Estimates for ideal, clean interfaces

LiPd (10-11)/Mo2GaC (10-12) interface
functional: surrogate r²SCAN+rVV10
work of separation: 2.54 J m-2

P21/c Pd7Se2(001) on Pnma IrSi(011)
functional: surrogate r²SCAN+rVV10
work of separation: 2.81 J m-2